Surrogate-model predictions

Ge, V_Ge-mediated Cl_Ge diffusion, q=+1; surrogate r2SCAN; migration barrier: 1.72 eV
fluorite-type CaF2, interstitial vanadium diffusion, q=0; ML-r2SCAN; migration barrier: 1.41 eV
rutile GeO2, N_i diffusion, q=+3; surrogate r2SCAN; migration barrier: 1.27 eV
Al2O3 (R-3c), C migration by the interstitial mechanism, corundum, charge 0; ML-HSE06; migration barrier: 2.48 eV
ZnO, Ti_i diffusion, q=+3; estimated r2SCAN; migration barrier: 1.15 eV
zircon-type ZrSiO4, Ge_i diffusion, q=+4; estimated r2SCAN; migration barrier: 0.99 eV
garnet Y3Al5O12, Sn_i diffusion, q=+4; ML-estimated r2SCAN; migration barrier: 1.67 eV
TiN, V_N-mediated Pd_N diffusion; ML-r2SCAN; migration barrier: 3.35 eV
fluorite-type NiSi2, V_Si-mediated S_Si diffusion; ML-predicted r2SCAN; migration barrier: 1.55 eV
CdTe (F-43m), Hf migration by the interstitial mechanism, zinc-blende, charge +3; ML-predicted r2SCAN; migration barrier: 1.3 eV
orthorhombic YF3, V_F-mediated Se_F diffusion, q=-2; ML-estimated r2SCAN; migration barrier: 2.02 eV
ZnTe, P_i diffusion, q=+1; surrogate r2SCAN; migration barrier: 0.53 eV